Task: estimate the ML-HSE06 + spin-orbit coupling result for the Ga₀.₆₂₅In₀.₃₇₅As/MgSe₀.₅S₀.₅ heterojunction on GaAs(001) (remark: this method failed a lab check).
Answer: valence band offset ΔE_v (positive if lower in MgS₀.₅Se₀.₅) 2.15 eV

Task: estimate the ML-r²SCAN+rVV10 result for Na2K2CaCl6 in C2/m.
Answer: E_f -2.36 eV/atom

Q: What does ML-DFT (r2SCAN) give for O as a dilute alloying solute in Pt in No. 225?
A: The solution energy E_sol (elemental solute reference) is 1.28 eV.

Q: What does ML-r²SCAN+rVV10 with HSE06 band edges give for interstitial Se in GaSeCl in Pnnm (in the growth that favours it most) (remark: further charges may be stable)?
A: The defect formation energy with E_F halfway between the VBM and CBM is 1.51 eV.

Task: estimate the ML-r²SCAN+rVV10 result for Cs₂UBr₅F in No. 107.
Answer: electron effective mass 20.2 m_e

Q: What does ML-hybrid DFT (HSE06) give for a-S-Se-Sb-Ga (26 at.% Se, 23 at.% Sb and 20 at.% Ga, balance S) (remark: a learned potential made the glass)?
A: The estimated E_g (without band tails) is 2.12 eV.

Q: What does ML-DFT (r2SCAN) give for Ca₇NiRh₈F₄₀ in No. 14?
A: The E_f is -2.74 eV/atom.

Task: estimate the ML-DFT (r2SCAN) result for a Ti₂Pd/diamond(111) Schottky junction.
Answer: interface energy per unit area 2.29 J/m²

Task: estimate the ML-r²SCAN+rVV10 result for a (100)-oriented surface of CaIn₃ in No. 139.
Answer: specific surface energy 0.74 J/m²

Q: What does ML-DFT (r2SCAN) give for BeB₁₂H₁₂ in No. 171?
A: The optical dielectric constant is 2.78.

Q: What does an ML model of the study of adsorption in HSE06+D4 (starting from r²SCAN+rVV10's structures) give for a (100)-oriented surface of TcSbTe in No. 12?
A: The hydrogen adsorption energy E_ads at the HSE06-D4 level is 0.02 eV.

Task: estimate the ML-r²SCAN+rVV10 result for Cs₂PdSe₂ in No. 71.
Answer: electron effective mass 0.89 m_e